Rough figures, taken from calculations and perturbed at random

{"compound": "wurtzite AlN", "space_group": "No. 186", "system": "Zr at the Al position paired with Ti at the Al position (ZrAl–TiAl)", "method": "approximate HSE06 hybrid DFT", "transition level ε(+/0) measured from the VBM [eV]": 4.57}
{"compound": "low quartz (SiO2)", "system": "O self-interstitial paired with Hf at the Si position (O_i–Hf_Si)", "method": "approximate HSE06 hybrid DFT", "remark": "Hf_Si–O_i(+1) is lower with its parts further apart", "transition level ε(+/0) measured from the VBM [eV]": 1.17}
{"compound": "diamond cubic Si", "space_group": "Fd-3m", "system": "Bi on Si's site next to interstitial Cl", "method": "approximate HSE06 hybrid DFT", "remark": "Bi_Si–Cl_i(+2) is lower with its parts further apart", "transition level ε(2+/0) measured from the VBM [eV]": 0.32}
{"compound": "HfZrO4", "space_group": "No. 7", "system": "Ti at the Hf position paired with Al at the Zr position (TiHf–AlZr), alloy in an ordered configuration", "method": "approximate HSE06 hybrid DFT", "remark": "the host may rearrange around Al_Zr–Ti_Hf(+1); the host may rearrange around Al_Zr–Ti_Hf(+2)", "transition level ε(2+/+) measured from the VBM [eV]": 0.45}
{"compound": "4H-SiC", "space_group": "No. 186", "system": "interstitial F atom paired with N at the C position (F_i–N_C)", "method": "approximate HSE06 hybrid DFT", "transition level ε(2+/0) measured from the VBM [eV]": 0.26}
{"compound": "HfO2", "space_group": "Pca21", "system": "Al on Hf's site next to N on O's site", "method": "approximate HSE06 hybrid DFT", "transition level ε(3+/+) measured from the VBM [eV]": 1.62}
{"compound": "α-Al2O3", "space_group": "No. 167", "system": "Fe at the Al position (FeAl)", "method": "approximate HSE06 hybrid DFT", "transition level ε(2+/+) measured from the VBM [eV]": 0.5}
{"compound": "cubic Y2O3", "space_group": "Ia-3", "system": "Ge on Y's site next to interstitial O", "method": "approximate HSE06 hybrid DFT", "remark": "the host may rearrange around Ge_Y–O_i(+3)", "transition level ε(3+/2+) measured from the VBM [eV]": 0.04}